# Surrogate-model predictions for real and hypothetical materials

MoMg3N4 (space group Pmn21), Al-for-Mg substitution; ML-r²SCAN with HSE06 band edges (remark: further charges may be stable); transition level above valence band (+1/0) 3.4 eV
ordered Cd0.75Zn0.25O (space group Pmn21), In-for-Cd substitution; ML-DD-RSH-CAM (remark: further charges may be stable); transition level above valence band (+1/0) 2.0 eV
K3OF (space group Pm-3m), Tm-for-K substitution; ML-r²SCAN+rVV10 with HSE06 band edges (remark: further charges may be stable; 4f levels left out); transition level above valence band (+1/0) 2.3 eV
MgAs2 (space group I4122), Si on As's site; ML-hybrid DFT (HSE06) (remark: further charges may be stable); transition level above valence band (+1/0) 0.4 eV
DyBi2O4I (space group P4/mmm), I on O's site; ML-r²SCAN with HSE06 band edges (remark: further charges may be stable; 4f levels left out); transition level above valence band (+1/0) 2.1 eV
SnZrBa2O6 (space group P4mm), H in an interstitial position; ML-hybrid DFT (HSE06) (remark: further charges may be stable); transition level above valence band (+1/0) 4.2 eV
tetragonal TiMg2O4, Ti vacancy; ML-hybrid DFT (HSE06) (remark: further charges may be stable); transition level above valence band (+1/0) 1.5 eV
TiO2 (space group C2/m), Cl on O's site; ML-r²SCAN with HSE06 band edges (remark: further charges may be stable); transition level above valence band (+1/0) 3.9 eV
AlAuCl4 (space group Pmmn), Cl vacancy; ML-r²SCAN with HSE06 band edges (remark: further charges may be stable); transition level above valence band (+1/0) 1.2 eV
NbLaBa2O6 (space group P21/c), F-for-O substitution; ML-r²SCAN with HSE06 band edges (remark: further charges may be stable); transition level above valence band (+1/0) 4.2 eV
ScSiSe3 (space group R-3), F-for-Se substitution; ML-r²SCAN+rVV10 with HSE06 band edges (remark: further charges may be stable); transition level above valence band (+1/0) 1.7 eV
Ca2Mg2GeSn (space group P4mm), Ge vacancy; ML-hybrid DFT (HSE06) (remark: further charges may be stable); transition level above valence band (+1/0) 0.3 eV
Bi4Ge3O12 (space group I-43d), Ni on Ge's site; ML-r²SCAN with HSE06 band edges (remark: further charges may be stable); transition level above valence band (+1/0) 0.7 eV
Mg3Zn6P4N2 (space group P4mm), P on Mg's site; ML-r²SCAN+rVV10 with HSE06 band edges (remark: further charges may be stable); transition level above valence band (+1/0) 0.8 eV
NbBe2LaN4 (space group Pmn21), N vacancy; ML-hybrid DFT (HSE06) (remark: further charges may be stable); transition level above valence band (+1/0) 2.8 eV
MoZn3O6 (space group P31m), Zn on the Mo site; ML-r²SCAN with HSE06 band edges (remark: further charges may be stable); transition level above valence band (+1/0) 1.2 eV
HfS3 (space group P21/m), F-for-S substitution; ML-r²SCAN+rVV10 with HSE06 band edges (remark: further charges may be stable); transition level above valence band (+1/0) 1.9 eV
orthorhombic antiperovskite Ca3SiO (space group Pnma), Pr-for-Ca substitution; ML-r²SCAN with HSE06 band edges (remark: further charges may be stable; 4f levels left out); transition level above valence band (+1/0) 0.6 eV
NaCsTe (space group P4/nmm), F-for-Te substitution; ML-hybrid DFT (HSE06) (remark: further charges may be stable); transition level above valence band (+1/0) 2.2 eV
ZnSn2O5 (space group Cmcm), Cl on O's site; ML-r²SCAN with HSE06 band edges (remark: further charges may be stable); transition level above valence band (+1/0) 2.7 eV
Hf3Li4S8 (space group R-3m), vanadium-for-Hf substitution; ML-r²SCAN+rVV10 with HSE06 band edges (remark: further charges may be stable); transition level above valence band (+1/0) 0.6 eV
Ag3PSe4 (space group Pmn21), I on Se's site; ML-r²SCAN with HSE06 band edges (remark: further charges may be stable); transition level above valence band (+1/0) 0.7 eV
orthorhombic GaLiSe2, Se interstitial; ML-hybrid DFT (HSE06) (remark: further charges may be stable); transition level above valence band (+1/0) 0.6 eV
Na2PtI6O18 (space group P3), Na interstitial; ML-hybrid DFT (HSE06) (remark: further charges may be stable); transition level above valence band (+1/0) 2.5 eV
ScAg4Bi3F16 (space group P2/c), interstitial F; ML-r²SCAN with HSE06 band edges (remark: further charges may be stable); transition level above valence band (+1/0) 0.8 eV
Tl3Mn2RbP4S12 (space group Cc), P vacancy; ML-hybrid DFT (HSE06) (remark: further charges may be stable); transition level above valence band (+1/0) 1.1 eV
GaSr2SbO6 (space group I4/m), W-for-Sb substitution; ML-hybrid DFT (HSE06) (remark: further charges may be stable); transition level above valence band (+1/0) 3.1 eV
SrSi7P10 (space group P1), interstitial H; ML-r²SCAN with HSE06 band edges (remark: further charges may be stable); transition level above valence band (+1/0) 1.3 eV
Ag2Y2Ca2Te3Se3 (space group P21/m), Te vacancy; ML-r²SCAN+rVV10 with HSE06 band edges (remark: further charges may be stable); transition level above valence band (+1/0) 0.5 eV
SnZnCuAgTe4 (space group I-4), Li-for-Zn substitution; ML-hybrid DFT (HSE06) (remark: further charges may be stable); transition level above valence band (+1/0) 0.0 eV
PrSi2P6 (space group Cmc21), P interstitial; ML-hybrid DFT (HSE06) (remark: further charges may be stable; 4f levels left out); transition level above valence band (+1/0) 1.0 eV
CsOH·3H2O (space group P21/c), Sr-for-Cs substitution; ML-r²SCAN+rVV10 with HSE06 band edges (remark: further charges may be stable); transition level above valence band (+1/0) 6.3 eV